Machine-learning estimates, not calculations

PrSF(001) deposited on ZnTe(110)
functional: estimated r2SCAN+rVV10
work of separation: 0.26 J/m²

Ag3Sn(100) deposited on Ti(10-11)
functional: estimated r2SCAN+rVV10
work of separation: 3.22 J/m²

TbMg(100) deposited on CuSbS2(001)
functional: estimated r2SCAN+rVV10
remark: this method failed a lab check: work of separation
work of separation: 3.73 J/m²

Pm-3m LaMg(100) on Im-3m W(100)
functional: estimated r2SCAN+rVV10
work of separation: 3.03 J/m²

TaGe2(0001) deposited on Sm(0001)
functional: estimated r2SCAN+rVV10
work of separation: 2.96 J/m²

MgPd(111) deposited on ScPt3(100)
functional: estimated r2SCAN+rVV10
work of separation: 3.4 J/m²

IrO2(101) deposited on ZrN(100)
functional: estimated r2SCAN+rVV10
work of separation: 3.89 J/m²

Ta2Se3(10-1) deposited on Al(100)
functional: estimated r2SCAN+rVV10
work of separation: 0.66 J/m²

ZrIr3(110) deposited on MoGe2(001)
functional: estimated r2SCAN+rVV10
work of separation: 4.69 J/m²

TiO(001) deposited on CaMg2Bi2(0001)
functional: estimated r2SCAN+rVV10
remark: this method failed a lab check: work of separation
work of separation: 1.2 J/m²

R-3m PtCoO2(0001) on P42/mnm TaO2(100)
functional: estimated r2SCAN+rVV10
work of separation: 3.9 J/m²

HoTl(100) deposited on Nb5Si3(100)
functional: estimated r2SCAN+rVV10
work of separation: 3.39 J/m²

Cu(111)/Sr-terminated SrSnO3(010) interface
functional: estimated r2SCAN+rVV10
remark: this method failed a lab check: a work of adhesion's change between two substrates
work of separation: 1.07 J/m²

P63/mmc Sc2O2S(0001) on Fdd2 Ba3P4(100)
functional: estimated r2SCAN+rVV10
work of separation: 0.83 J/m²

P63/mmc V2AlC(0001) on R-3c Al2O3(0001)
functional: estimated r2SCAN+rVV10
remark: this method failed a lab check: work of separation
work of separation: 2.73 J/m²

ScAl3(110) deposited on Li(100)
functional: estimated r2SCAN+rVV10
work of separation: 1.65 J/m²

Rh(001)/MoC(10−10) interface
functional: estimated r2SCAN+rVV10
remark: this method has passed no lab check, and failed one on pairs that react
work of separation: 5.35 J/m²

BaMoO3(100) deposited on NaScO2(10-14)
functional: estimated r2SCAN+rVV10
remark: this method failed a lab check: work of separation
work of separation: 1.21 J/m²

PtSi(100) deposited on PbZrO3(011)
functional: estimated r2SCAN+rVV10
remark: this method failed a lab check: work of separation
work of separation: 2.09 J/m²

Ta2GaC(0001) deposited on Co2Al9(101)
functional: estimated r2SCAN+rVV10
work of separation: 4.46 J/m²

Pt(100) deposited on SrHg(111)
functional: estimated r2SCAN+rVV10
work of separation: 3.12 J/m²

Hf3AlN(010) deposited on Ta3B2(100)
functional: estimated r2SCAN+rVV10
work of separation: 4.94 J/m²

Pm-3m CsCl(100) on Fd-3m MgAl2O4(100)
functional: estimated r2SCAN+rVV10
work of separation: 1.07 J/m²

WSe2(0001) deposited on AlGaN2(100) [wurtzite (11-20)]
functional: estimated r2SCAN+rVV10
work of separation: 0.38 J/m²

Ba(110)/Li2SiO3(100) interface
functional: estimated r2SCAN+rVV10
remark: this method failed a lab check: a work of adhesion's change between two substrates
work of separation: 0.36 J/m²

CaAg(111) deposited on FeCo(110)
functional: estimated r2SCAN+rVV10
work of separation: 2.42 J/m²

ErAs(100) deposited on TiO(20-1)
functional: estimated r2SCAN+rVV10
work of separation: 1.93 J/m²

TaS2(0001) deposited on PrMg(110)
functional: estimated r2SCAN+rVV10
work of separation: 2.36 J/m²

Cmcm CaTi2O4(010) on R-3m KLaTe2(10-14)
functional: estimated r2SCAN+rVV10
remark: this method failed a lab check: work of separation
work of separation: 1.17 J/m²

As2Se3(010) deposited on RbLuS2(10-14)
functional: estimated r2SCAN+rVV10
work of separation: 0.36 J/m²

Bi2Te2S(0001) deposited on GaSb(111)A
functional: estimated r2SCAN+rVV10
work of separation: 0.4 J/m²

HgF2(110) deposited on cubic LaAlO3(110)
functional: estimated r2SCAN+rVV10
work of separation: 2.74 J/m²